Machine-learning estimates, not calculations

| compound | theory | remark | work of separation [J/m²] |
|---|---|---|---|
| Cmmm Ta5B6(010) on I4/mmm MoSi2(101) | ML-r2SCAN+rVV10 | - | 4.73 |
| Fm-3m Co2MnGe(100) on Pm-3m TiIr3(110) | ML-r2SCAN+rVV10 | - | 5.47 |
| BaHI(001) with a Nb₃Ge(100) overlayer | ML-r2SCAN+rVV10 | this method failed a lab check: work of separation | 0.58 |
| tetragonal BaTiO₃(100) with a W₂B(001) overlayer | ML-r2SCAN+rVV10 | this method failed a lab check: work of separation | 4.06 |
| Fm-3m Au(111) on P6/mmm BaAg5(0001) | ML-r2SCAN+rVV10 | - | 2.23 |
| LaOF(001) with an Al(100) overlayer | ML-r2SCAN+rVV10 | this method failed a lab check: work of separation | 0.94 |
| P-3m1 Ag2F(01-11) on Pm-3m KHgF3(110) | ML-r2SCAN+rVV10 | this method failed a lab check: work of separation | 0.87 |
| Pm-3m VTc(110) on Pm-3m CoGa(110) | ML-r2SCAN+rVV10 | - | 4.33 |
| PbClF(001) with an YSi(001) overlayer | ML-r2SCAN+rVV10 | this method failed a lab check: work of separation | 0.91 |
| C(001) (diamond type) with a W(110) overlayer | ML-r2SCAN+rVV10 | this method failed its lab check | 4.12 |
| Fe₃Si(100) with a HfTe₃(001) overlayer | ML-r2SCAN+rVV10 | - | 2.16 |
| Mn₃Ga(001) with a NbP(001) overlayer | ML-r2SCAN+rVV10 | - | 3.56 |
| Y₃Al₅O₁₂(110) with a SrZn₂As₂(101̄1) overlayer | ML-r2SCAN+rVV10 | - | 1.27 |
| Be(0001) on In2O3(0001) (corundum structure) | ML-r2SCAN+rVV10 | this method failed a lab check: a work of adhesion's change between two substrates | 1.43 |
| SrTiO₃(110) with a NdPdBi(110) overlayer | ML-r2SCAN+rVV10 | - | 1.42 |
| BaTe₂(100) with a Cu(110) overlayer | ML-r2SCAN+rVV10 | this method failed a lab check: work of separation | 1.3 |
| CrO₂(110) with an IrO₂(100) overlayer | ML-r2SCAN+rVV10 | - | 1.21 |
| P-4m2 AlGaAs2(100) [zincblende (110)] on I41/amd CaCrO4(101) | ML-r2SCAN+rVV10 | - | 1 |
| PrHg(110) with a ScPt₃(100) overlayer | ML-r2SCAN+rVV10 | - | 3.41 |
| NaInSe₂(101̄4) with a Ni₃Ge(110) overlayer | ML-r2SCAN+rVV10 | this method failed a lab check: work of separation | 1.83 |
| MgBe₂N₂(101̄1) with an IrGe(011) overlayer | ML-r2SCAN+rVV10 | this method failed a lab check: work of separation | 1.06 |
| NdScO₃(001) with a BeTe(110) overlayer | ML-r2SCAN+rVV10 | - | 1.74 |
| Na₃OCl(100) with a Ga(100) overlayer | ML-r2SCAN+rVV10 | this method failed a lab check: work of separation | 1.1 |
| TiC(100) with a FeNi(001) overlayer | ML-r2SCAN+rVV10 | - | 3.58 |
| Au(100) with a MgAg(100) overlayer | ML-r2SCAN+rVV10 | - | 2.81 |
| P4/mmm MnGa(001) on R-3m RbHoS2(0001) | ML-r2SCAN+rVV10 | this method failed a lab check: work of separation | 0.25 |
| LaSn₃(100) with a NdTe(100) overlayer | ML-r2SCAN+rVV10 | - | 1.18 |
| Ba₂MgWO₆(100) with a ZnSb₂O₆(100) overlayer | ML-r2SCAN+rVV10 | - | 0.89 |
| C2/m TiO(001) on Fm-3m Pd(111) | ML-r2SCAN+rVV10 | - | 3.4 |
| P63/mmc V2AlC(0001) on P4/nmm HfSiS(001) | ML-r2SCAN+rVV10 | - | 2.87 |
| P6/mmm TaB2(10-11) on P63/mmc Pt2B(10-10) | ML-r2SCAN+rVV10 | - | 3.11 |
| P63/mmc Lu(10-10) on Fm-3m Cu(100) | ML-r2SCAN+rVV10 | - | 3.28 |